# Machine-learning estimates (not simulated directly)

According to ML-r2SCAN+rVV10, cubic TaSrSe4 (space group Pm-3m, cubic) has an unscreened free-electron (Drude) plasma energy of 3.16 eV.